Machine-learning estimates, not calculations

monoclinic CaGa<sub>4</sub>O<sub>7</sub> (100) with a tetragonal scandium phosphate (110) overlayer by ML-estimated r2SCAN+rVV10 → work of separation (WoS) 1.13 J m⁻²
tin dioxide (100)/copper (001) interface by ML-estimated r2SCAN+rVV10 (remark: this method failed a lab check: a work of adhesion's change between two substrates) → interfacial cleavage energy 1.41 J m⁻²
cubic gallium antimonide (110) with a cubic ruthenium ditelluride (110) overlayer by ML-estimated r2SCAN+rVV10 → work of separation (WoS) 1.1 J m⁻²
Im-3m Ir3Ge7(100) on Pm-3m ScPd3(100) by ML-estimated r2SCAN+rVV10 → work of separation (WoS) 2.97 J m⁻²
P-3m1 MgCl2(0001) on I41/amd HfSiO4(101) by ML-estimated r2SCAN+rVV10 → work of separation (WoS) 0.42 J m⁻²
Pm-3m LuMg(100) on I-43d Y2C3(100) by ML-estimated r2SCAN+rVV10 → work of separation (WoS) 2.62 J m⁻²
titanium disilicide (010) (Cmcm) with a cubic Co<sub>2</sub>MnAl (100) overlayer by ML-estimated r2SCAN+rVV10 → work of separation (WoS) 4.13 J m⁻²
orthorhombic iron diarsenide (001) with a hexagonal ytterbium disilicide (10-11) overlayer by ML-estimated r2SCAN+rVV10 (remark: this method failed a lab check: work of separation) → work of separation (WoS) 2 J m⁻²